Estimates for ideal, clean interfaces

At the estimated r2SCAN+rVV10 level, PtGe(001) [Pnma] on ThGe(100) [Fm-3m] shows a separation work of 1.98 J/m^2.